{"formula": "Tl dissolved in Mo at 650 K", "xc": "ML-r²SCAN", "intergranular segregation free energy [eV]": -1.35}
{"formula": "Br dissolved in Al at 450 K", "xc": "ML-r²SCAN", "intergranular segregation free energy [eV]": -1.65}
{"formula": "Ca dissolved in Co at 850 K", "xc": "ML-r²SCAN", "intergranular segregation free energy [eV]": -1.46}
{"formula": "Hf dissolved in Ru at 850 K", "xc": "ML-r²SCAN", "intergranular segregation free energy [eV]": -0.45}
{"formula": "Hf in Cu at 750 K", "xc": "ML-r²SCAN", "intergranular segregation free energy [eV]": -0.83}
{"formula": "Zr dissolved in Ir at 400 K", "xc": "ML-r²SCAN", "intergranular segregation free energy [eV]": -0.81}
{"formula": "F in Cu at 750 K", "xc": "ML-r²SCAN", "intergranular segregation free energy [eV]": -0.91}
{"formula": "Ca dissolved in Rh at 500 K", "xc": "ML-r²SCAN", "intergranular segregation free energy [eV]": -1.25}